These calculated values have been blurred a little, so none is exact

At the approximate HSE06 level, Lu substituting for Hf next to Ti substituting for Hf in monoclinic HfO2 shows a transition level above valence band (-1/-2) of 4.2 eV.